Estimates from a network trained on simulations for known or invented materials (not first-principles results)

| crystal | space group | theory | mean linear thermal expansion coefficient at room temperature from r2SCAN [ppm/°C] |
|---|---|---|---|
| CRe8W | Pmn2_1 | ML-r2SCAN, quasi-harmonic to first order | 5.2 |
| Ga12In2IrO30U2 | Pmma | ML-r2SCAN, quasi-harmonic to first order | 6.0 |